Estimates for ideal, clean interfaces

R-3m HgIn(11-20) on Im-3m V(100) was studied in estimated r²SCAN+rVV10, where its W$_{sep}$ equals 2.82 J/m^2. Within estimated r²SCAN+rVV10, the α-Ti$_2$Se (100)/hexagonal Tb (10-11) interface is found to have a W$_{sep}$ of 2.9 J/m^2. Within estimated r²SCAN+rVV10, Pd (001) bonded to ZrO$_2$ (111) (baddeleyite type) (remark: this method failed a lab check: a work of adhesion's change between two substrates) is found to have a W$_{sep}$ of 1.27 J/m^2. the tetragonal Cu$_2$ZnSiTe$_4$ (001)/tetragonal NdOBr (001) interface was studied in estimated r²SCAN+rVV10, where its W$_{sep}$ equals 0.35 J/m^2. the orthorhombic ZnSiN$_2$ (010)/orthorhombic InGaN$_2$ (010) [wurtzite (10-10)] interface was studied in estimated r²SCAN+rVV10, where its W$_{sep}$ equals 2.14 J/m^2. the cubic SrCl$_2$ (111)/monoclinic As$_2$Se$_3$ (010) interface was studied in estimated r²SCAN+rVV10, where its W$_{sep}$ equals 0.23 J/m^2. Within estimated r²SCAN+rVV10, the cubic ThN (100)/chalcopyrite MgGeP$_2$ (001) interface (remark: this method failed a lab check: work of separation) is found to have a W$_{sep}$ of 1.79 J/m^2. Within estimated r²SCAN+rVV10, the orthorhombic KNbO$_3$ (010)/trigonal Si$_3$N$_4$ (10-10) interface is found to have a W$_{sep}$ of 2.38 J/m^2. I41md NbP(001) on P4/mmm PdHg(101) was studied in estimated r²SCAN+rVV10, where its W$_{sep}$ equals 3.29 J/m^2. Within estimated r²SCAN+rVV10, the pyrochlore Bi$_2$Ir$_2$O$_7$ (111)/trigonal MgCl$_2$ (0001) interface (remark: this method failed a lab check: work of separation) is found to have a W$_{sep}$ of 0.38 J/m^2. Within estimated r²SCAN+rVV10, the sulvanite-type Cu$_3$TaTe$_4$ (110)/orthorhombic Na$_2$S$_5$ (110) interface is found to have a W$_{sep}$ of 0.74 J/m^2. the cubic PtSn$_2$ (110)/hexagonal Dy (0001) interface was studied in estimated r²SCAN+rVV10, where its W$_{sep}$ equals 2.61 J/m^2. the hexagonal Hf (10-11)/tetragonal FePt (001) interface was studied in estimated r²SCAN+rVV10, where its W$_{sep}$ equals 5.08 J/m^2. the antiperovskite Ti$_3$AlC (110)/hexagonal TaSi$_2$ (0001) interface was studied in estimated r²SCAN+rVV10, where its W$_{sep}$ equals 4.56 J/m^2. Pnnm CuSe2(001) on P63/mmc MnTe(10-12) was studied in estimated r²SCAN+rVV10 (remark: this method failed a lab check: work of separation), where its W$_{sep}$ equals 0.59 J/m^2. Within estimated r²SCAN+rVV10, I4/mmm Bi2O2Te(103) on Fm-3m PbTe(111) is found to have a W$_{sep}$ of 0.37 J/m^2.